These notes report only estimates from a machine-learned model of what the named methods would give, not calculations or measurements. Some random noise has been added.

System: a single Nb interstitial at the interface of K (bcc) on SiGe(110) (remark: an idealized interface); functional: surrogate r²SCAN; interface segregation energy: -1.7 eV.
Surrogate r²SCAN segregation energy (best interface site versus semiconductor bulk, negative values favour pile-up) for Se at a site normally held by Si located at the Si(001)/ZrW2 boundary (remark: an idealized interface): -2.2 eV.
Here the segregation energy (final minus initial energy as the dopant leaves the semiconductor interior for the best interface site) for one O atom in an interstitial position at the interface of Si(111) with an overlayer of YGa6 (relaxed from COD 1523759) (remark: an idealized interface) is given by surrogate r²SCAN as -0.75 eV.
For the Ni2Si/Ge(111) heterointerface hosting a single Ta interstitial (remark: an idealized interface), surrogate r²SCAN gives the segregation energy per atom (most stable interface position minus a position inside the semiconductor) as -2.7 eV.
The predicted segregation energy per dopant atom for Ta2C (relaxed from COD 8101059) on Si(001) with an extra Mo atom between lattice sites at the interface (remark: an idealized interface), using surrogate r²SCAN, is -3.53 eV.
If surrogate r²SCAN is used for a single C atom replacing Ge sitting between the Sr film and the Ge(001) surface (remark: an idealized interface), the resulting interface segregation energy (lowest-energy interface site minus semiconductor bulk site) is -0.5 eV.
The surrogate r²SCAN bulk-to-interface transfer energy (dopant energy at the best interface site minus that in the semiconductor) for an interstitial Pd atom at the buried interface of NbAl3 (D022)-covered Si(111) (remark: an idealized interface) is -1.6 eV.
Note on one Se atom in place of a host Ge atom at the interface between Ga and Ge(001) (remark: an idealized interface): segregation energy per dopant atom with surrogate r²SCAN is -2.1 eV.
For the interfacial segregation energy of a substitutional Mg atom at the Pt/Si(111) interface (remark: an idealized interface), surrogate r²SCAN yields -5.1 eV.
Surrogate r²SCAN interface segregation energy (lowest-energy interface site minus semiconductor bulk site) for an extra Hf atom between lattice sites at an interface site in the a-SiO1.22N0.52/Si(001) stack (remark: an idealized interface; a learned potential made the glass): -1.03 eV.
We report the surrogate r²SCAN best-site segregation energy for one As atom in place of a host Si atom where CaGe2 meets Si(111) (remark: an idealized interface) as -0.7 eV.
The surrogate r²SCAN number for the interfacial segregation energy of Nb at an interstitial site at the buried interface of a-B0.9Hf0.1O1.55-covered Si(001) (remark: an idealized interface; a learned potential made the glass) is 0.28 eV.
Note on the N_Si substitutional defect at the interface of a-Ta0.7Ga0.3O2.2 on Si(001) (remark: an idealized interface; a learned potential made the glass): interfacial dopant segregation energy with surrogate r²SCAN is -2.3 eV.
Next is the Cu interstitial at the interface that Si(111) forms with Rh (fcc) (remark: an idealized interface), where surrogate r²SCAN puts the interfacial segregation energy at about -1.3 eV.
This section concerns Li at an interstitial site at an interface site in the a-Sc0.9Al0.1O1.5/Si(001) stack (remark: an idealized interface; a learned potential made the glass), whose segregation energy (negative when the best interface site is more stable than a site inside the semiconductor) in surrogate r²SCAN is -1.99 eV.
When a single Fe interstitial at the plane of contact between Sb (arsenic type) and Ge(001) (remark: an idealized interface) is treated with surrogate r²SCAN, the segregation energy (minimum dopant energy over interface sites minus its energy within the semiconductor) is about -1.8 eV.
